# Values estimated by a neural network (not simulated directly)

According to ML-r²SCAN+rVV10 with HSE06 band edges, monolayer PdSe2 on CuZn(110) (remark: this method failed a lab check) has a ΦBn of 0.94 eV.
At the ML-r²SCAN+rVV10 with HSE06 band edges level, a film of chromium(110) on lithium niobate (11−20) shows a ΦBn of 0.71 eV.
According to ML-r²SCAN with HSE06's shift, glassy Al–P–O (32.6 at.% Al, 5.3 at.% P and 62.1 at.% O) (remark: a learned potential made the glass; this method failed a lab check) has an estimated optical band gap Eg from the Tauc plot of 5.98 eV.
According to ML-DFT-r2SCAN, a dilute As solute in Mn (space group Pm-3n) has a solution energy referenced to the solute's elemental chemical potential of -0.59 eV.
According to ML-DFT-r2SCAN, melt-quenched amorphous CoYZr (atomic ratio Co:Y:Zr = 68:17:15) (remark: a learned potential made the glass) has a gravimetric density of 7.26 g/cm3.
At the ML-r²SCAN+rVV10 level, Zr(0001) on CeO2(111) (fluorite structure) (remark: this method failed a lab check) shows a reversible work per unit area to separate the interface into two free surfaces of 3.08 J/m2.
According to ML-r²SCAN with HSE06 band edges, Cd on the N site (Cd_N) in triclinic C6H6CdN4O4 (space group P-1, no. 2) (in the growth environment that most promotes this defect) (remark: further charges may be stable) has a ΔHf (EF = E_VBM + Eg/2) of 2.84 eV.
According to ML-DFT-r2SCAN, the (010) face of orthorhombic AlCuMg2S4 (space group Pmn2_1, no. 31) has a γ_surf of 0.49 J/m2.